Rough figures, taken from calculations and perturbed at random.

Result for a vacancy of Ge next to interstitial H in rutile GeO2 (P42/mnm) (remark: v_Ge–H_i can rearrange into a lower defect; v_Ge can rearrange into a lower defect), approximate PBE0 level, binding energy Eb (V_Ge³⁻ + Hᵢ⁺ ⇌ (V_Ge–Hᵢ)²⁻, energy cost of separating the pair): 3.14 eV.
The approximate HSE06 data give the binding energy Eb (neutral pair from neutral constituents, energy cost of separating the pair) for C on As's site next to a vacancy of Al in zinc-blende AlAs (F-43m) (remark: C_As–v_Al(0) can rearrange into a lower defect; C_As–v_Al can rearrange into a lower defect; v_Al can rearrange into a lower defect) as -0.01 eV.
As for a substitutional tungsten impurity at the hafnium site paired with a substitutional fluorine impurity at the oxygen site (WHf–FO) in monoclinic HfZrO₄ (hafnium zirconate) (Pc, an ordered alloy), the binding energy Eb (F_O⁺ + W_Hf⁺ ⇌ (F_O–W_Hf)²⁺, energy cost of separating the pair) with approximate PBE0 comes out at about -0.05 eV.
With exchange and correlation described by approximate PBE0, the binding energy Eb (Ge_Al⁻ + Mg_Al⁻ ⇌ (Ge_Al–Mg_Al)²⁻, energy cost of separating the pair) for a substitutional magnesium impurity at the aluminum site paired with a substitutional germanium impurity at the aluminum site (MgAl–GeAl) in sapphire (aluminium oxide) is -0.48 eV.
This section concerns hydrogen in an interstitial position paired with hydrogen in an interstitial position (Hᵢ–Hᵢ) in 2H-molybdenum(IV) sulfide (P6₃/mmc), whose binding energy Eb (neutral pair from neutral constituents, energy cost of separating the pair) in approximate HSE06 is 2.4 eV.
The ΔE_seg (Si₀.₅Ge₀.₅ bulk → interface) that approximate r²SCAN assigns to a substitutional Se impurity (Ge or Si site) at the Si₀.₅Ge₀.₅-on-Si(110) interface (0.6×10¹⁴ per cm²) (remark: the alloy is an ordered stand-in) is about 0.0 eV.
Density functional theory with approximate HSE06 puts the binding energy Eb (Fermi energy at the valence band edge, energy cost of separating the pair) for a substitutional indium impurity at the gallium site paired with a substitutional arsenic impurity at the nitrogen site (InGa–AsN) in hexagonal gallium(III) nitride at -0.40 eV.
For the ΔE_seg (Al₀.₂₅Ga₀.₇₅N bulk → interface) of the Al₀.₂₅Ga₀.₇₅N/GaN(0001) heterojunction with an interfacial O_N defect (0.95×10¹⁴ per cm²), approximate r²SCAN yields 0.04 eV.
